formula  space group  method  remark  result
amorphous Ti44Cu36B20 oxide  -  ML-r2SCAN with HSE06's shift  a learned potential made the glass; this method failed a lab check  estimated Tauc optical gap 3.84 eV
C12H8ZrN10  P-1  ML-r2SCAN+rVV10  without LO-TO splitting  highest Γ-point phonon frequency 3278 cm⁻¹
InAs/In0.8125Al0.1875As on GaSb(001)  -  ML-HSE06+SOC  this method failed a lab check  valence-band offset (InAs minus In0.8125Al0.1875As) 0.04 eV
amorphous Ge–Ta–O (24.7 at.% Ge, 7.4 at.% Ta and 67.9 at.% O)  -  ML-HSE06  a learned potential made the glass  estimated electronic band gap taking tail states into account 4.89 eV